Approximate values: calculated results with some random noise added.

The approximate r2SCAN meta-GGA prediction for the segregation energy (from the interior of Si0.75Ge0.25) of S in place of Ge or Si at the interface of Si0.75Ge0.25 on Si(110) (0.6×10¹⁴ per cm²) (remark: the alloy is an ordered stand-in) is about 0.0 eV.
For a (10-11) grain boundary in Ru with C in hole 2 and C in hole 3, the segregation energy per defect at the approximate r2SCAN meta-GGA level of theory is -0.36 eV.
Within approximate HSE06 hybrid DFT, the binding energy (positive if they attract) (between neutral defects) for Cd on In's site next to a vacancy of In in zinc-blende InP (F-43m) (remark: Cd_In–v_In(0) can rearrange into a lower defect; the host may rearrange around Cd_In–v_In(0); Cd_In–v_In can rearrange into a lower defect; v_In(0) can rearrange into a lower defect; the host may rearrange around v_In(0); v_In can rearrange into a lower defect) comes to 2.44 eV.
What does approximate HSE06 hybrid DFT give for the energy relative to the main interface site (in place of Si, in the second atomic layer of Si0.5Ge0.5) of C in place of Ge or Si at the interface of Si0.5Ge0.5 on Ge(001) (1.55×10¹⁴ per cm²) (remark: the alloy is an ordered stand-in)? 0.01 eV.
In the case of a defect pair of substitutional tin and substitutional gold in Si (remark: at or just beyond a band edge in HSE06), the transition level above valence band (+2/+1) from approximate HSE06 hybrid DFT is about -0.02 eV.
The approximate PBE0 data give the transition level above valence band (-2/-3) for a vacancy of Sn next to interstitial H in rutile SnO2 (P42/mnm) (remark: v_Sn–H_i can rearrange into a lower defect) as 2.3 eV.
If approximate HSE06 hybrid DFT is used for a defect pair of sulfur substituting for phosphorus and nitrogen substituting for phosphorus in GaP, the resulting binding energy (positive if they attract) (between neutral defects) is 0.85 eV.
Approximate r2SCAN+rVV10 predicts the unrelaxed work of separation for monolayer ZrNCl on Pd(110) to be 0.6 J/m².
Evaluating the migration barrier (along [0 1 0]) for interstitial hydrogen diffusion in θ-Al2O3 (+1 charge state) with approximate r2SCAN meta-GGA gives about 0.11 eV.
